Compound; Symmetry; Functional; Volume-normalized absorption cross section of a small nanosphere in water (700–1350 nm) [μm²/μm³]
Ga21Co4Cu7; Fm-3m; ML-r2SCAN; 3.90